RT ML-estimated Young's modulus of LuMnB$_6$: 436 GPa